Estimated by a model fitted to DFT

ML-DFT-HSE06 predicts that a Si–Fe defect pair (Si_Hf–Fe_Hf) in ordered Hf0.5Zr0.5O2 [Pc] (ordered alloy) (remark: shallow levels aren't counted) has a (+/2+) defect level above the top of the valence band of 0.64 eV.